# Approximate values from a learned model

With ML-r²SCAN+U, we obtain for monoclinic AlSc₅Lu₆O₁₈(100) [Cm] (from the bulk band edges) an E_vac − E_VBM of 5.77 eV.
Calculations on monoclinic CuMnRbCl₃F₃ [Cc] with ML-r²SCAN+U yield a valence-band hole effective mass of 3.6 m_0.
Calculations on Hg on Sr's site in Sr3Ca3Hg3Sb2P4 [P-1] with ML-r²SCAN with HSE06 band edges (remark: further charges may be stable) yield a donor level (+/0) above Ev of 0.01 eV.
With ML-r²SCAN+rVV10 with HSE06 band edges, we obtain for Cu(111) on Ga2O3(01−12) (corundum structure) an n-type SBH of 1.43 eV.